{"formula": "Ca3Lu2Ge5", "sg": "Pnma", "case": "(101) surface", "xc": "ML-r2SCAN", "WF [eV]": 3.23}
{"formula": "MoRe", "sg": "P-3m1", "case": "(20-21) surface", "xc": "ML-r²SCAN+rVV10", "WF [eV]": 4.40}
{"formula": "Mg3In4Sn", "sg": "C2/m", "case": "(20-1) surface", "xc": "ML-r2SCAN", "WF [eV]": 3.90}
{"formula": "Nb₆RhAl (111) surface", "sg": "Pm-3", "xc": "ML-r2SCAN", "WF [eV]": 3.77}